# Output of a DFT surrogate for real and hypothetical materials

[ML-DFT (r2SCAN)] CoCdGe2Se6 [Cm, monoclinic]: E_form = -0.36 eV per atom
[ML-DFT (r2SCAN)] NaVTeO5 [P-1]: valence-band hole effective mass = 2.32 m_e
[ML-DFT (r2SCAN)] Hf2Ga3Al [Cmmm]: room-temperature resistivity = 15.3 μΩ-cm
[ML-DFT (r2SCAN)] largely disordered RuAg in contact with a-Al2O3, with 4.5 O/nm² at the interface (remark: a learned potential made the glass; this method failed a lab check): effective workfunction Φ_eff = 5.50 eV
[ML-HSE06 on a learned potential's paths] Li2GeSeS2 [Cmc21, orthorhombic], lithium vacancy hopping, ion charge: 1, path: the easiest: E_mig = 0.42 eV
[ML-r2SCAN+rVV10] VOCl3 [P21/c, monoclinic], at 300 K: isotopically pure lattice thermal conductivity = 0.74 W/m-K
[ML-DFT (r2SCAN)] Pt2PmB2C(112) surface [P4/mmm, tetragonal]: vacuum work function = 4.06 eV
[ML-r2SCAN+U+rVV10] BiLaOF8 [P1, triclinic]: E_form = -2.62 eV per atom